Estimates for ideal, clean interfaces

Calculations on a Co(0001) [P6₃/mmc]/SnTe(100) [Fm3̄m] junction with estimated r2SCAN+rVV10 (remark: this method failed a lab check: work of separation) yield a work of separation of 2.01 J/m².
With estimated r2SCAN+rVV10, we obtain for a Ba₂ZnSb₂(110) [Ibam]/KDyS₂(0001) [R3̄m] junction a work of separation of 0.63 J/m².
With estimated r2SCAN+rVV10, we obtain for a La(0001) [P6₃/mmc]/La₂O₂S(011̄1) [P3̄m1] junction (remark: this method failed a lab check: work of separation) a work of separation of 1.14 J/m².
Calculations on P4/mmm NbRu(101) on P3121 GeO2(10-11) with estimated r2SCAN+rVV10 (remark: this method failed a lab check: work of separation) yield a work of separation of 3.08 J/m².
Calculations on a Pd₃Sn(100) [Pm3̄m]/SrHg(100) [Pm3̄m] junction with estimated r2SCAN+rVV10 yield a work of separation of 2.81 J/m².
With estimated r2SCAN+rVV10, we obtain for a TbHg(100) [Pm3̄m]/ScGe(111) [Cmcm] junction a work of separation of 2.2 J/m².
Calculations on Pna21 MgSiN2(010) on R-3c InF3(10-14) with estimated r2SCAN+rVV10 yield a work of separation of 2.64 J/m².
Calculations on a SrTiO₃(110) [Pm3̄m]/GaSb(110) [F4̄3m] junction with estimated r2SCAN+rVV10 yield a work of separation of 0.47 J/m².